Estimated by a model fitted to DFT

ML-HSE06 run on alpha-Al2O3 (space group R-3c), substitutional phosphorus on the oxygen sublattice beside fluorine on the oxygen site (remark: shallow levels aren't counted) finished: position of the 0/-2 level above the VBM = 7.64 eV
surrogate HSE06 run on wurtzite GaN, Li_Ga-V_Ga pair (remark: shallow levels aren't counted) finished: location of ε(0/-1) above the valence band edge = 1.27 eV
ML-HSE06 run on bixbyite In2O3, P on the O site next to an extra, interstitial Cl atom (remark: shallow levels aren't counted) finished: energy of the +4/+2 transition above the valence band top = 1.31 eV
ML-predicted HSE06 run on InGaZnO4 (space group P2/m), Re_Zn substitution paired with W in place of one Zn atom, an ordered alloy (remark: shallow levels aren't counted) finished: ε(+4/+3) above the valence band maximum = 1.9 eV
ML-estimated HSE06 run on monoclinic HfO2, Na interstitial in the first coordination shell of the Nb_Hf substitutional defect (remark: shallow levels aren't counted) finished: ε(0/-1) − E_V = 5.64 eV
ML-HSE06 run on low quartz (SiO2), nearest-neighbor pair of a Zr_Si substitution and K substituting for Si (remark: shallow levels aren't counted) finished: transition level above valence band (-1/-2) = 3.68 eV
estimated HSE06 run on HfZrO4 (space group Pc), nearest-neighbor pair of a sodium atom at an interstitial site and a titanium atom occupying a hafnium site, an ordered alloy (remark: shallow levels aren't counted) finished: transition level for +1/0 relative to the VBM = 3.42 eV